Machine-learning estimates, not calculations

Within ML-estimated r²SCAN+rVV10, tetragonal Pd₄S(100) deposited on α2-Ti₃Al(0001) is found to have an ideal work of separation (W_sep) of 5.04 J/m^2.
fcc Th(100) deposited on cubic FeNi₃(111) was studied in ML-estimated r²SCAN+rVV10, where its ideal work of separation (W_sep) equals 3.69 J/m^2.
α2-Ti₃Al(0001) deposited on spinel Mg₂GeO₄(111) was studied in ML-estimated r²SCAN+rVV10 (remark: this method failed a lab check: work of separation), where its ideal work of separation (W_sep) equals 3.82 J/m^2.
orthorhombic ScAlN₂(110) [wurtzite (10-10)] deposited on rhombohedral BaGeF₆(011̄2) was studied in ML-estimated r²SCAN+rVV10, where its ideal work of separation (W_sep) equals 1.08 J/m^2.
Within ML-estimated r²SCAN+rVV10, fcc Al(100) deposited on A15 Cr₃Si(100) is found to have an ideal work of separation (W_sep) of 3.54 J/m^2.
Within ML-estimated r²SCAN+rVV10, Fm-3m CaSe(100) on Ibam Ba2ZnAs2(010) is found to have an ideal work of separation (W_sep) of 0.44 J/m^2.
Within ML-estimated r²SCAN+rVV10, fcc Al(100) deposited on trigonal Ti₂O(011̄1) is found to have an ideal work of separation (W_sep) of 2.58 J/m^2.
Within ML-estimated r²SCAN+rVV10, trigonal SnS₂(0001) deposited on cubic BP(111)B is found to have an ideal work of separation (W_sep) of 0.66 J/m^2.
tetragonal MnGa(001) deposited on orthorhombic SrHfO₃(001) was studied in ML-estimated r²SCAN+rVV10 (remark: this method failed a lab check: work of separation), where its ideal work of separation (W_sep) equals 1.63 J/m^2.
cubic LuPd(111) deposited on monoclinic Te₂O₅(001) was studied in ML-estimated r²SCAN+rVV10 (remark: this method failed a lab check: work of separation), where its ideal work of separation (W_sep) equals 3.22 J/m^2.
Within ML-estimated r²SCAN+rVV10, hexagonal YCu₅(101̄0) deposited on β-BaCu₄S₃(010) (remark: this method failed a lab check: work of separation) is found to have an ideal work of separation (W_sep) of 1.63 J/m^2.
P63/mmc Ru(0001) on Pm-3n Nb3Te(111) was studied in ML-estimated r²SCAN+rVV10, where its ideal work of separation (W_sep) equals 4.55 J/m^2.
Within ML-estimated r²SCAN+rVV10, tetragonal WB(112) deposited on cubic KCl(100) (remark: this method failed a lab check: work of separation) is found to have an ideal work of separation (W_sep) of 0.6 J/m^2.
Within ML-estimated r²SCAN+rVV10, tetragonal FePt(100) deposited on monoclinic Ga₂Se₃(010) (remark: this method failed a lab check: work of separation) is found to have an ideal work of separation (W_sep) of 1.68 J/m^2.
Within ML-estimated r²SCAN+rVV10, olivine-type Ca₂GeO₄(100) deposited on rhombohedral B(112̄0) is found to have an ideal work of separation (W_sep) of 3.03 J/m^2.
Within ML-estimated r²SCAN+rVV10, P6/mmm TiB2(0001) on R-3m CaCN2(01-12) (remark: this method failed a lab check: work of separation) is found to have an ideal work of separation (W_sep) of 1.78 J/m^2.
orthorhombic YGe₃(001) deposited on orthorhombic Y₃Ge₅(011) was studied in ML-estimated r²SCAN+rVV10, where its ideal work of separation (W_sep) equals 1.72 J/m^2.
the TiAl(101)/Ta₃N₅(011) interface was studied in ML-estimated r²SCAN+rVV10 (remark: this method failed its lab check), where its separation work equals 2.4 J/m^2.
Within ML-estimated r²SCAN+rVV10, Cmcm ZrGe2(021) on P4/mmm MnPt(110) is found to have an ideal work of separation (W_sep) of 2.8 J/m^2.
monoclinic LaNbO₄(221̄) deposited on rhombohedral RbTmO₂(101̄4) was studied in ML-estimated r²SCAN+rVV10, where its ideal work of separation (W_sep) equals 1.12 J/m^2.
Within ML-estimated r²SCAN+rVV10, orthorhombic YSi(010) deposited on post-perovskite CaPtO₃(010) (remark: this method failed a lab check: work of separation) is found to have an ideal work of separation (W_sep) of 4.65 J/m^2.
P-62m TaN(11-20) on Pm-3m PrHg(100) was studied in ML-estimated r²SCAN+rVV10, where its ideal work of separation (W_sep) equals 3.07 J/m^2.
layered LiNbO₂(0001) deposited on olivine-type Ca₂GeO₄(010) was studied in ML-estimated r²SCAN+rVV10, where its ideal work of separation (W_sep) equals 1.51 J/m^2.
fcc Co(111) deposited on cubic V₃Sb(100) was studied in ML-estimated r²SCAN+rVV10, where its ideal work of separation (W_sep) equals 4 J/m^2.
hexagonal Ru(0001) deposited on triclinic CaGe₂O₅(010) was studied in ML-estimated r²SCAN+rVV10 (remark: this method failed a lab check: work of separation), where its ideal work of separation (W_sep) equals 1 J/m^2.
Within ML-estimated r²SCAN+rVV10, orthorhombic NbB(001) deposited on tetragonal ZnF₂(100) (remark: this method failed a lab check: work of separation) is found to have an ideal work of separation (W_sep) of 1.84 J/m^2.
Fddd TiSi2(111) on Cmc21 MoP2(111) was studied in ML-estimated r²SCAN+rVV10, where its ideal work of separation (W_sep) equals 2.55 J/m^2.
Within ML-estimated r²SCAN+rVV10, the K(110)/AlF₃(011̄2) interface (remark: this method failed a lab check: a work of adhesion's change between two substrates) is found to have a separation work of 0.6 J/m^2.
rock-salt HoAs(100) deposited on bcc Nb(111) was studied in ML-estimated r²SCAN+rVV10, where its ideal work of separation (W_sep) equals 2.33 J/m^2.
fcc Al(100) deposited on palmierite-type Ba₃V₂O₈(011̄5) was studied in ML-estimated r²SCAN+rVV10 (remark: this method failed a lab check: work of separation), where its ideal work of separation (W_sep) equals 0.9 J/m^2.
orthorhombic Pd₃B(001) deposited on tetragonal AgAuF₄(110) was studied in ML-estimated r²SCAN+rVV10 (remark: this method failed a lab check: work of separation), where its ideal work of separation (W_sep) equals 1.23 J/m^2.
Within ML-estimated r²SCAN+rVV10, orthorhombic ScGe(010) deposited on monoclinic CuAl(101̄) is found to have an ideal work of separation (W_sep) of 2.4 J/m^2.